Machine-learning estimates, not calculations

Cmcm Hf3AlN(001) on Pm-3m YZn(111) by ML-predicted r2SCAN+rVV10 -> W_sep 2.7 J m-2
Fm-3m Cs2GeF6(111) on Fm-3m RbI(100) by ML-predicted r2SCAN+rVV10 -> W_sep 0.17 J m-2
Fm-3m RbBr(100) on P-43m Cu3TaS4(100) by ML-predicted r2SCAN+rVV10 -> W_sep 0.52 J m-2
hexagonal NbN (10-12) grown on monoclinic Ba2ZnO3 (001) by ML-predicted r2SCAN+rVV10 (remark: this method failed a lab check: work of separation) -> W_sep 2.38 J m-2
bcc Nb (111) grown on trigonal La2O2S (0001) by ML-predicted r2SCAN+rVV10 (remark: this method failed a lab check: work of separation) -> W_sep 1.81 J m-2
Ga (010)/CdF2 (110) (fluorite type) stack by ML-predicted r2SCAN+rVV10 (remark: this method failed a lab check: a work of adhesion's change between two substrates) -> W_sep 1.12 J m-2
Pmc21 ScAlN2(110) [wurtzite (10-10)] on P-4m2 Ga2AsP(100) [zincblende (110)] by ML-predicted r2SCAN+rVV10 -> W_sep 1.21 J m-2
Im-3m Mo(100) on I4/mcm KInTe2(211) by ML-predicted r2SCAN+rVV10 (remark: this method failed a lab check: work of separation) -> W_sep 2.23 J m-2